Calculated results with some random noise added

Compound  Symmetry  System  Method  Remark  Result
low quartz (SiO2)  -  C_Si-Ga_Si complex  approximate HSE06  -  binding energy (positive if they attract) (C_Si(0) + Ga_Si(0) → C_Si–Ga_Si(0)) 1.39 eV
baddeleyite-type HfO2  -  substitutional Zr on the Hf site adjacent to C substituting for O  approximate HSE06  -  fixed-charge binding energy for C_O(+4) + Zr_Hf(0) → C_O–Zr_Hf(+4) 0.32 eV
β-Si3N4  -  1NN complex of the Ti_Si substitutional defect with Mg occupying one Si site  approximate HSE06  -  neutral-state association energy 0.37 eV
beta-Ga2O3  C2/m  magnesium atom occupying a gallium site next to nitrogen replacing an oxygen atom  approximate HSE06  -  binding energy when E_F lies at mid-gap -0.49 eV
quartz-type GeO2  -  first-neighbour pair formed by the Hf_Ge substitutional defect and N substituting for O  approximate HSE06  -  complex binding energy for total charge 0 -0.64 eV
hafnon, HfSiO4  -  missing Hf atom beside a Ti_Hf substitution  approximate HSE06  Ti_Hf–v_Hf(-4) may not be converged; v_Hf(-4) may not be converged  charge-conserving binding energy for Ti_Hf(0) + v_Hf(-4) → Ti_Hf–v_Hf(-4) 1.13 eV
4H-SiC  -  Si_C-O_i pair  approximate HSE06  the host may rearrange around Si_C–O_i(+4); Si_C–O_i(+4) may not be converged  binding energy of the +4 complex 3.93 eV
tetragonal SrTiO3  -  Mg on Ti's site next to Nb on Ti's site  approximate HSE06  sensitive to the host's soft mode; the perfect host can distort, which the reference lacks; the host may rearrange around Mg_Ti–Nb_Ti(+1); the host may rearrange around Mg_Ti(0)  energy lowering upon pairing, Mg_Ti(0) + Nb_Ti(+1) → Mg_Ti–Nb_Ti(+1) -0.72 eV